A fitted model's guesses for materials that may not exist.

We ran ML-HSE06 + SOC on a SiGe (87.5% Ge)/GaPSb (68.75% Sb) heterostructure (substrate: GaAs(001)) (remark: this method failed a lab check) and found that its CBO (GaP0.3125Sb0.6875 relative to Si0.125Ge0.875) is 0.15 eV.
We ran ML-HSE06 + SOC on a GaN/InAlN (6.25% In) heterostructure (substrate: Al0.0625Ga0.9375N(0001)) (remark: this method failed a lab check) and found that its CBO (In0.0625Al0.9375N relative to GaN) is 0.98 eV.